Surrogate-model predictions for known or invented materials (not simulated directly).

[an ML model of a dielectric-dependent hybrid with spin–orbit coupling] interface of β-(InₓSc₁₋ₓ)₂O₃ (x = 0.125) with β-AlₓIn₁₋ₓGaO₃ (x = 0.5) on β-Al₀.₅Ga₁.₅O₃(010) (remark: this method failed a lab check): valence band offset ΔEv (positive if lower in β-Al₀.₅In₀.₅GaO₃) = -0.16 eV
[ML-r²SCAN] tetragonal PtNi₃Y₂Si₄ (P4̄m2, tetragonal): bulk elastic modulus = 155 GPa
[ML-r²SCAN] SrAuAs (P63/mmc): bulk elastic modulus = 63 GPa
[ML-r2SCAN+rVV10] amorphous strontium phosphorus oxide (Sr₀.₈₂P₀.₁₈O₁.₂₇) (remark: a learned potential made the glass): elastic modulus = 54 GPa
[ML-r2SCAN+rVV10] Rb4GeRuSe3O3 (R-3): Tr(κL)/3 of the isotopically pure material at 300 K (BTE, r2SCAN functional) = 0.71 W/mK
[ML-r2SCAN+rVV10] OsIr2 (Pmm2): shear modulus μ = 230 GPa
[ML-r2SCAN+rVV10] monoclinic Pb₂Hg₂MgSe₅ (P2, monoclinic), pair of Pb_Mg and Mg_Pb antisite defects, charge: 0: close anti-site pair energy = 0.33 eV
[ML-HSE06 with spin–orbit coupling] interface of InₓAl₁₋ₓN (x = 0.3125) with InₓGa₁₋ₓN (x = 0.25) on AlN(101̄0) (remark: this method failed a lab check): valence band offset ΔEv (positive if lower in In₀.₂₅Ga₀.₇₅N) = -0.32 eV
[an ML model of a dielectric-dependent hybrid with spin–orbit coupling] interface of LaAlₓGa₁₋ₓO₃ (x = 0.75) with PbTiO₃ on NdScO₃(001) (remark: this method failed a lab check): valence band offset ΔEv (positive if lower in PbTiO₃) = -1.08 eV
[ML-r²SCAN] monoclinic Ga₂Cd₂Se₅ (P2₁, monoclinic) (remark: without LO-TO splitting): highest Γ-point phonon frequency = 264 cm⁻¹
[ML-r²SCAN] amorphous SiO2/HfO2 with an oxide layer of 75% Ac and 25% Sc (remark: a learned potential made the glass; this method failed a lab check; the HfO2 is largely crystalline): shift in threshold voltage = -0.518 V
[ML-r²SCAN] a-Al₂O₃/Cd₃Ta interface, with 2 O/nm² at the interface (remark: a learned potential made the glass; this method failed a lab check): effective workfunction Φ_eff = 4.26 eV
[ML-r2SCAN0] cubic RuCa₃O₅ (Pn3̄m, cubic): heat of formation = -2.52 eV atom⁻¹
[ML-r2SCAN+D3] a-TeS (remark: a learned potential made the glass): estimated bandgap energy with band tails omitted = 1.09 eV
[ML-r2SCAN+rVV10 with HSE06 band edges] film of tetragonal ZnSnAs₂(100) on GeZr₂(101) (Fddd), lattice match 2: valence band offset ΔEv (positive if lower in GeZr₂) = 0.44 eV
[ML-r²SCAN] K2HfTeO6 (Fm-3m): electron effective mass = 0.44 m_e